Estimates for ideal, clean interfaces

We ran ML-predicted r2SCAN+rVV10 on Pd(111)/NiSi(011) (remark: this method has passed no lab check, and failed one on pairs that react) and found that its ideal work of separation (W_sep) is 4.1 J/m2. We ran ML-predicted r2SCAN+rVV10 on Cmc21 Bi2SiO5(100) on R-3 CaSnO3(10-14) and found that its separation work is 1.5 J/m2. When P4/nmm SnO(001) on P42/mnm MgH2(100) is calculated with ML-predicted r2SCAN+rVV10, the separation work is 0.2 J/m2. We ran ML-predicted r2SCAN+rVV10 on P63/mmc Mo2GaC(0001) grown on I4/mcm Cr5B3(101) and found that its separation work is 5.8 J/m2. When Pnma PtSi(101) grown on Im-3m Nb(100) is calculated with ML-predicted r2SCAN+rVV10, the separation work is 4 J/m2. When P63/mmc ScTe(10-13) on Pm-3m RuAl(111) is calculated with ML-predicted r2SCAN+rVV10, the separation work is 3.8 J/m2. When Fm-3m ScS(100) grown on Cmcm TiSi2(021) is calculated with ML-predicted r2SCAN+rVV10, the separation work is 1.4 J/m2. We ran ML-predicted r2SCAN+rVV10 on Pm-3n Nb3Sn(100) grown on Fm-3m Au(111) and found that its separation work is 3.2 J/m2. When Fm-3m TaC(100) grown on Pm-3m TiIr3(110) is calculated with ML-predicted r2SCAN+rVV10, the separation work is 3.6 J/m2. We ran ML-predicted r2SCAN+rVV10 on Pm-3m TmMg(110) grown on I4/mcm Mo2B(001) and found that its separation work is 3.5 J/m2. We ran ML-predicted r2SCAN+rVV10 on Pnma HfSi(210) grown on Fd-3m HfMo2(100) and found that its separation work is 4.6 J/m2. When Cmcm ZrSi2(001) grown on I4/mcm Hf2Ge(211) is calculated with ML-predicted r2SCAN+rVV10, the separation work is 3 J/m2.